# Neural-network predictions for possibly hypothetical materials

ML-r2SCAN with HSE06 band edges predicts that 6H-SiC (000-1) covered by HfSi2 (remark: this method failed a lab check) has a hole injection barrier of 1.45 eV.

ML-r2SCAN with HSE06 band edges predicts that GaSb (001) covered by ZrGa2 (remark: this method failed a lab check) has a hole injection barrier of 0.22 eV.

ML-r2SCAN with HSE06 band edges predicts that Si (001) covered by Ta5B6 (remark: this method failed a lab check) has a hole injection barrier of 0.60 eV.

ML-r2SCAN with HSE06 band edges gives β-Ga2O3 (100) covered by ScPd2Ga (remark: this method failed a lab check) a hole injection barrier of 4.10 eV.